ML estimates for known or invented materials (not simulated directly).

Calculations on CsAlTe2 (C2/c) with ML-r2SCANh (remark: without LO-TO splitting) yield a highest optical phonon frequency at Γ of 369 cm^-1.
With ML-r2SCAN, we obtain for amorphous tantalum hafnium titanium boron oxide (Ta0.45Hf0.25Ti0.16B0.14O2.155) (remark: a learned potential made the glass) a DC dielectric constant of 17.